Approximate values from a learned model for real and hypothetical materials (not first-principles results):

[ML-r2SCAN meta-GGA] tetragonal Ba13Y6Mg8In11 (P4/mmm): intrinsic resistivity at 300 K = 133 μΩ-cm